Formula, Symmetry, Functional, Result
PdSbSe, Pmn21, ML-r²SCAN, reflectance (650 nm) 49.5 %
Au3Ca3CoMg2, Amm2, ML-r²SCAN, states at Fermi level with spin-orbit coupling 0.485 per eV per atom
AlCaCuSr, R3m, ML-r²SCAN+rVV10, spin polarisation of current -5 %
IrMg6Pd2, P-3m1, ML-r²SCAN, interband ε2 (2 eV) 13.6